Estimated by a model fitted to DFT

Formula & Method & Remark & Work of separation [J/m²] \\
\hline
I4/mcm Ta2B(211) on Pm-3m Mg3NF3(100) & estimated r²SCAN+rVV10 & this method failed a lab check: work of separation & 1.5 \\
A15 Cr3Si(110) deposited on tetragonal YPO4(100) & estimated r²SCAN+rVV10 & this method failed a lab check: work of separation & 1.75 \\
hexagonal Tc(10-10) deposited on orthorhombic Cr3C2(001) & estimated r²SCAN+rVV10 & - & 5.37 \\
rhombohedral Bi4Se3(0001) deposited on rhombohedral RbErO2(0001) & estimated r²SCAN+rVV10 & this method failed a lab check: work of separation & 0.34 \\
D8m V5Si3(101) deposited on tetragonal Nb3B2(111) & estimated r²SCAN+rVV10 & - & 4.9 \\
P63/mmc CuS(0001) on R-3m MgAl2Se4(0001) & estimated r²SCAN+rVV10 & this method failed a lab check: work of separation & 0.51 \\
orthorhombic YSi(001) deposited on cubic La(100) & estimated r²SCAN+rVV10 & - & 1.94 \\
orthorhombic Cr3C2(101) deposited on cubic Fe(110) & estimated r²SCAN+rVV10 & - & 4.89 \\